Compound; Space group; Case; Functional; Remark; Result
bilayer BiSbSe3; -; -; ML-r2SCAN+rVV10; this method failed a lab check; energy per unit area required to separate the layers 0.290 J/m²
CaYAgS3; P2_1/m, no. 11; -; ML-r2SCAN; -; hole effective mass mp* 0.91 m0
amorphous Al81P19 oxide; -; -; ML-r2SCAN; a learned potential made the glass; low-frequency dielectric constant 7.07
amorphous lutetium titanium oxide (Lu0.51Ti0.49O1.745); -; -; ML-r2SCAN+rVV10; a learned potential made the glass; ρ 6.79 g/cm3
cubic LaMg (100) deposited on PbFCl-type LaSF (001); -; -; ML-r2SCAN+rVV10 with HSE06 band edges; this method failed a lab check; n-SBH -0.36 eV
(100) Li2BaMgTe3 surface; P-1, no. 2; from the bulk band edges; ML-r2SCAN+rVV10; -; VBM depth below vacuum 5.14 eV
La12YPt3; P4/mmm; -; ML-r2SCAN; -; B0 35.7 GPa
(001) ordered HoGe0.75Si0.25 surface; Pmm2, no. 25; -; ML-r2SCAN; -; electron work function 2.68 eV
tetragonal PbTiO3 (210)/tetragonal YPO4 (100) stack; -; -; ML-r2SCAN+rVV10 with HSE06 band edges; -; valence band step from YPO4 to PbTiO3 1.93 eV
Hf; P63/mmc; dilute Ga solute; ML-r2SCAN; -; heat of solution ΔH_sol from the pure element -0.61 eV
Eu2SiS4; P21/m; -; ML-r2SCAN; -; shear modulus μ 19.6 GPa
MnSi on GaAs(001); -; -; ML-r2SCAN with HSE06 band edges; this method failed a lab check; n-SBH 0.64 eV
CdCuO2; Cmcm, no. 63; Cl dopant on an O site; ML-r2SCAN with HSE06 band edges; further charges may be stable; (+/0) donor level above the valence band 1.80 eV
GaMgInTe3; I-42d, no. 122; temperature: 300; ML-r2SCAN+rVV10; -; direction-averaged phonon thermal conductivity of the isotopically pure crystal at 300 K from the Boltzmann transport equation with r2SCAN 1.24 W/m-K
Ba4Sc24Al2AgPt6; Pmmm, no. 47; -; ML-r2SCAN; -; E_f -0.50 eV atom⁻¹
W4Se5S3; R3m; -; ML-r2SCAN+rVV10; without LO-TO splitting; highest phonon wavenumber at q = 0 (without LO–TO splitting) 424 cm^-1
AlAs (001) with a V3Pd overlayer; -; -; ML-r2SCAN; -; specific interfacial energy 0.82 J/m²
amorphous strontium zinc hafnium oxide (Sr0.7Zn0.16Hf0.14O1.14); -; -; ML-r2SCAN+rVV10; a learned potential made the glass; ρ 5.30 g/cm3
(101) LaHf9Al5InPt surface; Pnma, no. 62; -; ML-PBEsol; -; electron work function 3.75 eV
monolayer GaTe on ZrSiTe; -; -; ML-r2SCAN+rVV10 with HSE06 band edges; this method failed a lab check; n-SBH 1.35 eV
1L-phosphorene/V (110); -; -; ML-r2SCAN+rVV10; -; unrelaxed W_sep 5.73 J/m²
a-ZrO2 with a crystalline Rh overlayer, with 4.5 interfacial O atoms per nm²; -; -; ML-r2SCAN; "a learned potential made the glass; this method failed a lab check"; Φm,eff 5.47 eV
Ba3Ag2Sn3; Cmcm; (021) surface; ML-r2SCAN; -; electron work function 2.36 eV
amorphous aluminum barium zirconium oxide (Al0.44Ba0.39Zr0.17O1.39); -; -; ML-r2SCAN with HSE06's shift; "a learned potential made the glass; this method failed a lab check"; predicted Tauc band gap 5.27 eV